Rough figures, taken from calculations and perturbed at random.

Our approximate DFT-HSE06 estimate of the binding energy of the complex (neutral pair from neutral constituents, energy released on pairing) for B_{Si}–H_{i} in c-Si is about 1.50 eV.
For v_{O}–v_{Si} in zircon-type HfSiO4 (remark: v_O–v_Si can rearrange into a lower defect; v_Si(0) can rearrange into a lower defect; v_Si can rearrange into a lower defect), the approximate DFT-HSE06 binding energy of the complex (neutral pair from neutral constituents, energy released on pairing) is 5.6 eV.
Q: What is the approximate DFT-HSE06 binding energy of the complex (neutral pair from neutral constituents, energy released on pairing) for C_{P}–Se_{P} in cubic InP (F-43m, #216)? A: 1.24 eV.
With approximate DFT-HSE06, the binding energy of the complex (neutral pair from neutral constituents, energy released on pairing) for Cl_{O}–Zn_{Ga} in monoclinic Ga2O3 is about 4.19 eV.
Our approximate DFT-HSE06 estimate of the binding energy of the complex (neutral pair from neutral constituents, energy released on pairing) for C_{Si}–O_{i} in 4H-SiC (remark: C_Si–O_i can rearrange into a lower defect) is 1.36 eV.
The approximate DFT-HSE06 result for the binding energy of the complex (neutral pair from neutral constituents, energy released on pairing) of Mo_{In}–v_{In} in cubic In2O3 is about 4.0 eV.
According to approximate DFT-HSE06, the binding energy of the complex (neutral pair from neutral constituents, energy released on pairing) for Ca on Al's site next to Y on Al's site in α-Al2O3 (R-3c) equals -0.48 eV.
When Ca_{Ga}–Ga_{i} in wurtzite GaN (P6_3mc, #186) is treated with approximate DFT-HSE06, the binding energy of the complex (neutral pair from neutral constituents, energy released on pairing) is 3.2 eV.
Based on approximate DFT-HSE06, the binding energy of the complex (neutral pair from neutral constituents, energy released on pairing) for C on O's site next to interstitial F in bixbyite In2O3 (Ia-3) (remark: C_O–F_i(+2) can rearrange into a lower defect; F_i can rearrange into a lower defect) is estimated at 2.5 eV.
Within approximate DFT-HSE06, the binding energy of the complex (neutral pair from neutral constituents, energy released on pairing) for Sn on Ga's site next to Zn on Ga's site in InGaZnO4 (P2/m, an ordered alloy) comes to 2.96 eV.
Within approximate DFT-HSE06, the binding energy of the complex (neutral pair from neutral constituents, energy released on pairing) for Ca on Al's site next to Ga on Al's site in α-Al2O3 (R-3c) comes to about -0.28 eV.
In the case of S_{Si}–S_{Si} in diamond cubic Si, the binding energy of the complex (neutral pair from neutral constituents, energy released on pairing) from approximate DFT-HSE06 is 2.33 eV.
Using approximate DFT-HSE06, we find that the binding energy of the complex (neutral pair from neutral constituents, energy released on pairing) for Sb_{Ge}–F_{i} in Ge-I is 0.99 eV.
The short answer is that the approximate DFT-HSE06 binding energy of the complex (neutral pair from neutral constituents, energy released on pairing) for C_{N}–v_{N} in wurtzite AlN (P6_3mc, #186) is about 3.2 eV.
Question: For N_{O}–v_{Y} in cubic Y2O3 (Ia-3, #206), what is the binding energy of the complex (neutral pair from neutral constituents, energy released on pairing) in approximate DFT-HSE06? Answer: about 4.9 eV.
